Surrogate-model predictions

monoclinic HfO2 (P21/c), 1NN complex of substitutional Ba on the Hf site with interstitial Mn by ML-HSE06 (remark: shallow levels aren't counted) → distance of the +4/+3 level below the conduction band 5.56 eV
w-AlN, substitutional Zr on the Al site with the Sn-on-Al substitution as its nearest neighbour by ML-predicted HSE06 (remark: shallow levels aren't counted) → charge transition level (+2/0) below the conduction band minimum 1.95 eV
monoclinic ZrO2, Si occupying one O site immediately neighbouring the Na interstitial by ML-HSE06 (remark: shallow levels aren't counted) → +1/-1 transition level relative to the CBM (downward) 2.11 eV
anatase TiO2 (I41/amd), F interstitial paired with Li at a site normally held by Ti at nearest-neighbour distance by ML-predicted HSE06 (remark: shallow levels aren't counted) → transition level below conduction band (-2/-4) 1.77 eV
diamond cubic silicon, vanadium in an interstitial position next to Cl in an interstitial position by surrogate DFT-HSE06 (remark: shallow levels aren't counted) → E$_c$ − ε(+/0) 0.41 eV
h-BN (P63/mmc), nearest-neighbor pair of Cl at a N site and Be replacing a B atom by surrogate HSE06 (remark: shallow levels aren't counted) → charge transition level (+1/0) below the conduction band minimum 0.79 eV
alpha-quartz SiO2 (P3221), nearest-neighbour configuration of Y occupying one Si site and the S-on-O substitution by surrogate HSE06 (remark: shallow levels aren't counted) → transition level below conduction band (+4/+3) 7.45 eV
fluorite CaF2, first-neighbour pair formed by one Ni atom in an interstitial position and Ga occupying one Ca site by estimated HSE06 (remark: shallow levels aren't counted) → +3/+2 level below the conduction band minimum 6.37 eV
InGaZnO4 (P2/m), missing indium atom beside a V_In vacancy, an ordered alloy by estimated HSE06 (remark: shallow levels aren't counted) → energy of the -5/-6 transition below the conduction band bottom 0.52 eV
hafnon, HfSiO4, C_Si-W_Hf complex by estimated HSE06 (remark: shallow levels aren't counted) → transition level below conduction band (+2/+1) 4.16 eV